## Nb₅S₈ (C2/m, No. 12)
ML-r2SCAN+rVV10 results
minimum plasma frequency: 0.9 eV

## Au₃Ge₂Mo₄Zr₂ (Cmmm, No. 65)
ML-r2SCAN results
minimum plasma frequency: 2.1 eV

## Al₉Pt₂Y (I4₁/amd, No. 141)
ML-r2SCAN results
minimum plasma frequency: 2.6 eV

## Ta2MnNb2Pd3 (P4/mmm)
ML-r2SCAN results
minimum plasma frequency: 2.9 eV